Properties predicted by machine learning for materials that may not exist (not first-principles results):

## GaNi14Ag7Te2S24 (P4/mmm)
ML-vdW-DF3-opt2 results
predicted bandgap energy: 0.00 eV